Output of a DFT surrogate (not calculations):

crystal; symmetry; method; remark; result
Ag₁₇Se₃₈Si₁₂Te₃₃ glass; -; ML-r2SCAN+rVV10; a learned potential made the glass; density 5.45 g/cm³
RbAgF₄; Cmc2₁; ML-r2SCAN+rVV10; -; predicted band gap 2.05 eV